HgBPO5 in P3_121, 300 K; ML-r²SCAN; median speed (heat carriers) 2.30 km/s
Ta2Bi2Pd4Ti3 in I-42m, 300 K; ML-r²SCAN; median speed (heat carriers) 2.04 km/s